Estimated by a model fitted to DFT

| crystal | symmetry | case | theory | remark | result |
|---|---|---|---|---|---|
| monoclinic ordered Hf0.5Zr0.5O2 | Pc | Fe substitutional on Zr complexed with a K substitutional on Hf (FeZr–KHf), atomically ordered alloy | ML-estimated HSE06 | shallow levels aren't counted | (3−/4−) transition level above the valence band 2.13 eV |
| monoclinic HfO2 | - | Mg substitutional on Hf complexed with a Na substitutional on Hf (MgHf–NaHf) | ML-predicted HSE06 | shallow levels aren't counted | (0/1−) acceptor level above the valence band 0.86 eV |
| cubic CdTe | - | Ca substitutional on Cd complexed with a Te monovacancy (CaCd–VTe) | ML-predicted HSE06 | shallow levels aren't counted | (2+/0) transition level above the valence band 1.04 eV |
| alpha-quartz SiO2 | - | C substitutional on Si complexed with a Li substitutional on Si (CSi–LiSi) | ML-HSE06 | shallow levels aren't counted | (2−/3−) triple acceptor level above the valence band 4.46 eV |
| monoclinic ZrO2 | - | Cd substitutional on Zr complexed with a Si substitutional on Zr (CdZr–SiZr) | ML-HSE06 | shallow levels aren't counted | (0/1−) acceptor level above the valence band 1.31 eV |
| zinc blende GaP | F-43m | Nb substitutional on Ga complexed with a Re substitutional on Ga (NbGa–ReGa) | ML-HSE06 | shallow levels aren't counted | (2+/1+) double donor level above the valence band 0.71 eV |
| 4H-SiC | P6_3mc | Cl substitutional on C complexed with a Zn substitutional on C (ClC–ZnC) | surrogate HSE06 | shallow levels aren't counted | (3+/2+) triple donor level above the valence band 0.18 eV |
| cubic MgO (magnesium oxide) | Fm-3m | Ti substitutional on Mg complexed with a Ti substitutional on Mg (TiMg–TiMg) | surrogate HSE06 | shallow levels aren't counted | (3+/2+) triple donor level above the valence band 2.56 eV |
| wurtzite GaN | P63mc | P on Ga's site next to interstitial H | ML-estimated HSE06 | shallow levels aren't counted | (3+/1+) transition level above the valence band 1.57 eV |
| diamond cubic Si | Fd-3m | Nb on Si's site next to interstitial Co | surrogate HSE06 | shallow levels aren't counted | (1+/0) donor level above the valence band 0.82 eV |
| theta-Al2O3 | - | Ca substitutional on Al complexed with interstitial H (Ca_Al–H_i) | estimated HSE06 | shallow levels aren't counted | (1+/0) donor level above the valence band 0.41 eV |
| cubic C | Fd-3m | substitutional S atom complexed with interstitial vanadium | ML-predicted HSE06 | shallow levels aren't counted | (3+/2+) triple donor level above the valence band 0.62 eV |
| bixbyite In2O3 | - | Mo substitutional on In complexed with an O monovacancy (MoIn–VO) | ML-predicted HSE06 | shallow levels aren't counted | (2+/1+) double donor level above the valence band 2.16 eV |
| cubic BN | F-43m | Ca substitutional on B complexed with interstitial H (Ca_B–H_i) | estimated HSE06 | shallow levels aren't counted | (1+/0) donor level above the valence band 0.36 eV |
| beta-Si3N4 | P6_3/m | Nb substitutional on Si complexed with a Zr substitutional on Si (NbSi–ZrSi) | ML-estimated HSE06 | shallow levels aren't counted | (1+/0) donor level above the valence band 3 eV |
| rhombohedral perovskite LaAlO3 | - | Zr substitutional on La complexed with interstitial Na (Zr_La–Na_i) | ML-predicted HSE06 | shallow levels aren't counted | (2+/1+) double donor level above the valence band 4.59 eV |
| monoclinic InGaZnO4 (indium gallium zinc oxide) | P2/m | O-on-In antisite defect complexed with a Zn monovacancy (OIn–VZn), atomically ordered alloy | surrogate HSE06 | shallow levels aren't counted | (0/1−) acceptor level above the valence band 1.28 eV |
| A-La2O3 | - | Mo substitutional on La complexed with a Si substitutional on O (MoLa–SiO) | ML-estimated HSE06 | shallow levels aren't counted | (8+/7+) transition level above the valence band 1.52 eV |
| β-Ga2O3 | C2/m | Cl on O's site next to Na on Ga's site | surrogate HSE06 | shallow levels aren't counted | (0/1−) acceptor level above the valence band 1.08 eV |
| rutile GeO2 | - | Sr substitutional on Ge complexed with a Zr substitutional on Ge (SrGe–ZrGe) | surrogate HSE06 | shallow levels aren't counted | (2+/1+) double donor level above the valence band 0.16 eV |
| wurtzite ZnO | P6_3mc | Al substitutional on Zn complexed with a Nb substitutional on Zn (AlZn–NbZn) | ML-estimated HSE06 | shallow levels aren't counted | (3+/2+) triple donor level above the valence band 1.62 eV |
| zinc blende Si0.5Ge0.5 | F-43m | N substitutional on Si complexed with interstitial H (N_Si–H_i), atomically ordered alloy | estimated HSE06 | shallow levels aren't counted | (0/1−) acceptor level above the valence band 1.04 eV |
| cubic Y2O3 | - | Ge substitutional on Y complexed with interstitial Ni (Ge_Y–Ni_i) | estimated HSE06 | shallow levels aren't counted | (1+/1−) transition level above the valence band 3.65 eV |
| rutile (TiO2) | - | La substitutional on Ti complexed with a S substitutional on O (LaTi–SO) | ML-predicted HSE06 | shallow levels aren't counted | (5+/3+) transition level above the valence band 1.21 eV |